| crystal | space group | case | theory | remark | result |
|---|---|---|---|---|---|
| Pt | Fm-3m | dilute Rh solute | ML-r2SCAN | - | enthalpy of solution from the pure element -0.20 eV |
| gallium arsenide/AlP₀.₀₆₂₅As₀.₉₃₇₅ interface, pseudomorphic on InAs₀.₉₃₇₅Sb₀.₀₆₂₅(001) | - | - | ML-HSE06+SOC | this method failed a lab check | CBM of AlAs₀.₉₃₇₅P₀.₀₆₂₅ relative to GaAs 0.55 eV |
| amorphous silicon-tellurium-sulfur (15 at.% Si, 64 at.% Te and 21 at.% S) | - | - | an ML model of a learned potential | - | mass per unit volume 4.49 g/cc |
| ordered Mg₀.₅Hg₀.₂₅Zn₀.₂₅S | I4̄ | samarium incorporated on the zinc sublattice (SmZn) | ML-DD-RSH-CAM | further charges may be stable; 4f levels left out | (1+/0) donor level above the valence band 3.51 eV |
| Bi₂Sn₂Te₅ | I4₁/a | - | ML-r²SCAN and r²SCAN+rVV10 | - | optical dielectric constant 31.7 |
| crystalline MoScN2 on amorphous Al2O3 | - | - | ML-r2SCAN | a learned potential made the glass | unrelaxed Wad 1.46 J/m2 |
| K₃Mn₂I₈ | R3̄m | - | ML-HSE06 | - | estimated Eg 0.00 eV |
| Mn₂AlGe₂ | C2/m | (312̄) face | an ML model of the study of adsorption in HSE06 (starting from r²SCAN's structures) | - | HSE06 adsorption energy of S -1.40 eV |
| hafnium carbide/Ga₂AsP(110) | - | - | ML-r2SCAN | - | interfacial energy per unit area (γ_int) 0.73 J/m2 |
| ScMoC | Imma | (011) face | ML-PBEsol | - | surface energy γ 2.28 J/m2 |
| Fr₂FeVS₄ | Fddd | - | ML-HSE06 | - | estimated Eg 1.83 eV |